Machine-learning estimates (not simulated directly):

## Ba2CrF6 (Cmce)
ML-r²SCAN+U shifted to the HSE06 gap results
Abbe number: 55.2

## KPa4Ag2Cl5O9 (I4mm)
ML-r²SCAN+rVV10 shifted to the HSE06 gap results
Abbe number: 24.9

## C5H4CuN3O (Pnma)
ML-r²SCAN+rVV10 shifted to the HSE06 gap results
Abbe number: 8.0

## CaRe2(NH3)4O8 (P-1)
ML-r²SCAN+rVV10 shifted to the HSE06 gap results
Abbe number: 33.0

## RbCd2CrF8 (Cmmm)
ML-r²SCAN+U shifted to the HSE06 gap results
Abbe number: 67

## C14H7N4O12Rb (P-1)
ML-r²SCAN+rVV10 shifted to the HSE06 gap results
Abbe number: 13.6

## Sr3PbCl8 (I4/mmm)
ML-r²SCAN+rVV10 shifted to the HSE06 gap results
Abbe number: 35.0

## Rb3Mg2Br5Cl2 (I4/mmm)
ML-r²SCAN+rVV10 shifted to the HSE06 gap results
Abbe number: 39.9

## C7H8LiN3O4 (P-1)
ML-r²SCAN+rVV10 shifted to the HSE06 gap results
Abbe number: 21.6

## Rb2GeF7 (C2/c)
ML-r²SCAN shifted to the HSE06 gap results
Abbe number: 39.7

## BeAl2Si3O10 (P-1)
ML-r²SCAN shifted to the HSE06 gap results
Abbe number: 92

## Li4CdHgPb2Cl12 (R3)
ML-r²SCAN shifted to the HSE06 gap with spin–orbit coupling results
Abbe number: 16.7